Surrogate-model predictions

compound, theory, remark, result
Dy(0001)/SiC(110) [F-43m] stack, ML-predicted r2SCAN+rVV10, this method failed a lab check: work of separation, ideal work of separation (W_sep) 3.69 J/m²
BiTi8O7(010)/Sc2O2S(0001) stack, ML-predicted r2SCAN+rVV10, this method failed a lab check: work of separation, ideal work of separation (W_sep) 1.17 J/m²
TiAl(001)/LiRhO2(10-14) stack, ML-predicted r2SCAN+rVV10, this method failed a lab check: work of separation, ideal work of separation (W_sep) 4.52 J/m²
ThRh3(110)/AlF3(10-14) stack, ML-predicted r2SCAN+rVV10, this method failed a lab check: work of separation, ideal work of separation (W_sep) 1.16 J/m²
hexagonal CdSe(10-10)/cubic CdS(111)A stack, ML-predicted r2SCAN+rVV10, -, ideal work of separation (W_sep) 0.67 J/m²
Li3PO4(010) (lithiophosphate type)/CuPd(110) interface, ML-predicted r2SCAN+rVV10, this method failed a lab check: a work of adhesion's change between two substrates, separation work 0.8 J/m²
NiSb(10-11)/Sb(0001) stack, ML-predicted r2SCAN+rVV10, -, ideal work of separation (W_sep) 1.23 J/m²
Pm-3m YB6(111) on Im-3m Fe(110), ML-predicted r2SCAN+rVV10, -, ideal work of separation (W_sep) 3.22 J/m²
B-terminated TiB2(0001) (aluminium diboride type)/Cd(0001) interface, ML-predicted r2SCAN+rVV10, "this method has passed no lab check, and failed one on pairs that react", separation work 2.11 J/m²
ZrRu(100)/YN(100) stack, ML-predicted r2SCAN+rVV10, this method failed a lab check: work of separation, ideal work of separation (W_sep) 2.29 J/m²
AlTi4N3(0001)/ScSi(111) stack, ML-predicted r2SCAN+rVV10, -, ideal work of separation (W_sep) 3.53 J/m²
ScGe(001)/NaCl(100) stack, ML-predicted r2SCAN+rVV10, this method failed a lab check: work of separation, ideal work of separation (W_sep) 0.37 J/m²
R-3m KPrO2(10-14) on Pnma MoO3(100), ML-predicted r2SCAN+rVV10, -, ideal work of separation (W_sep) 1.05 J/m²
Pm-3m Sc3InN(110) on Fm-3m PbSe(100), ML-predicted r2SCAN+rVV10, this method failed a lab check: work of separation, ideal work of separation (W_sep) 1.6 J/m²
PtSi(011)/Be(10-10) stack, ML-predicted r2SCAN+rVV10, -, ideal work of separation (W_sep) 2.63 J/m²
La(111) on Mo-ended SrMoO3(001) (cubic perovskite structure), ML-predicted r2SCAN+rVV10, "this method has passed no lab check, and failed one on pairs that react", separation work 2.63 J/m²
Bi(01-12)/Pt3Si(10-1) stack, ML-predicted r2SCAN+rVV10, -, ideal work of separation (W_sep) 1.78 J/m²
Pt2Si3(0001)/Nd2O3(0001) stack, ML-predicted r2SCAN+rVV10, this method failed a lab check: work of separation, ideal work of separation (W_sep) 1.96 J/m²
PtAs2(100)/Ba2ZrO4(001) stack, ML-predicted r2SCAN+rVV10, -, ideal work of separation (W_sep) 0.81 J/m²
AgMg(110) on TaC(001) (rock salt structure), ML-predicted r2SCAN+rVV10, "this method has passed no lab check, and failed one on pairs that react", separation work 1.57 J/m²
NiS(10-11)/NbGe2(0001) stack, ML-predicted r2SCAN+rVV10, -, ideal work of separation (W_sep) 2.06 J/m²
ScN(100)/OsAl2(001) stack, ML-predicted r2SCAN+rVV10, -, ideal work of separation (W_sep) 3.74 J/m²
LaRh(001)/SrSe(100) stack, ML-predicted r2SCAN+rVV10, this method failed a lab check: work of separation, ideal work of separation (W_sep) 0.79 J/m²
MoP(0001)/Ta(111) stack, ML-predicted r2SCAN+rVV10, -, ideal work of separation (W_sep) 4.75 J/m²